| compound | symmetry | system | method | remark | result |
|---|---|---|---|---|---|
| FeTlCs$_{2}$O$_{4}$ | I-4, tetragonal | at 300 K | ML-r2SCAN+U | - | lattice thermal conductivity along the c axis 1.0 W/m·K |
| Ag$_{4}$S$_{2}$F | Cmcm, orthorhombic | - | ML-DFT-r2SCAN | - | density of states at the Fermi level 0.21 per eV per atom |
| Ir$_{3}$In$_{3}$Sc$_{3}$Sm$_{4}$O$_{26}$ | P-1, triclinic | - | ML-DFT-r2SCAN | 4f moments left out | normalized volume derivative of the magnetic moment, (V/M)(dM/dV) 0.3 |
| Fm-3m SrSe(100) on F-43m BAs(110) | - | - | ML-r2SCAN+rVV10 with HSE06 band edges | - | band offset CBM(SrSe) − CBM(BAs) 0.8 eV |